Estimated by a model fitted to DFT

compound, case, method, remark, result
wurtzite GaN, Mo-on-Ga substitution with Hf at a site normally held by Ga as its nearest neighbour, surrogate HSE06, shallow levels aren't counted, ε(+1/0) − E_V 3.11 eV
sinoite (Si2N2O), nearest-neighbor pair of substitutional calcium on the silicon sublattice and aluminum replacing a silicon atom, ML-predicted HSE06, shallow levels aren't counted, ε(0/-1) referenced to the valence band edge 1.42 eV